Machine-learning estimates, not calculations

1. beta-Si₃N₄, Mn_Si-Ti_Si: surrogate HSE06 binding energy (positive if they attract) (between neutral defects) 0.21 eV
2. wurtzite BeO, Sc_Be-Coᵢ: estimated HSE06 (remark: shallow levels aren't counted) transition level above valence band (+4/+3) 0.32 eV
3. 4H-SiC (space group P63mc), N on Si's site next to interstitial Co: estimated HSE06 binding energy (positive if they attract) (N_Si(0) + Co_i(+1) → N_Si–Co_i(+1)) 1.4 eV
4. anatase TiO₂ (space group I4₁/amd, #141), Hf_Ti-Mg_Ti: ML-HSE06 binding energy (positive if they attract) (Hf_Ti(0) + Mg_Ti(-2) → Hf_Ti–Mg_Ti(-2)) -0.02 eV
5. monoclinic ZnGaInO₄ (space group P2/m, #10), Al_In-Lu_In, modeled as an ordered alloy: ML-predicted HSE06 (remark: shallow levels aren't counted) transition level above valence band (+1/0) 0.16 eV
6. antiferrodistortive TiSrO₃, Be_Sr-Li_Sr: surrogate HSE06 binding energy (positive if they attract) (Fermi level at the conduction band's bottom) -0.01 eV
7. baddeleyite-type HfO₂, Lu_Hf-Ni_Hf: ML-HSE06 (remark: shallow levels aren't counted) transition level below conduction band (-1/-2) 3.86 eV
8. alpha-quartz SiO2 (space group P3221), interstitial H next to interstitial Li: ML-estimated HSE06 binding energy (positive if they attract) (Fermi level at the conduction band's bottom) -0.13 eV
9. rock-salt MgO (space group Fm-3m, #225), oxygen-vacancy-assisted migration of oxygen-site phosphorus, charge state 0: surrogate r2SCAN migration barrier 3.93 eV
10. rock-salt ZrN (space group Fm-3m, #225), zirconium-vacancy-assisted migration of zirconium-site platinum: ML-estimated r2SCAN migration barrier 3.67 eV
11. zinc-blende GaAs, Beᵢ-Liᵢ: ML-estimated HSE06 binding energy (positive if they attract) (Be_i(0) + Li_i(+1) → Be_i–Li_i(+1)) 0.35 eV
12. cubic Y2O3 (space group Ia-3), Zr on Y's site next to interstitial Ni: surrogate HSE06 binding energy (positive if they attract) (Fermi level at mid-gap) -0.05 eV
13. hexagonal La₂O₃ (space group P-3m1, #164), Pdᵢ diffusion, charge state +2: surrogate r2SCAN migration barrier 1.5 eV
14. wurtzite GaN (space group P6₃mc, #186), F_N-S_N: ML-predicted HSE06 (remark: shallow levels aren't counted) transition level above valence band (+3/+1) 1.94 eV
15. rutile GeO₂ (space group P4₂/mnm, #136), Caᵢ diffusion, charge state +2: ML-estimated r2SCAN migration barrier 0.45 eV
16. diamond cubic Si (space group Fd-3m, #227), Nᵢ-Niᵢ: surrogate HSE06 (remark: shallow levels aren't counted) transition level above valence band (0/-1) 0.76 eV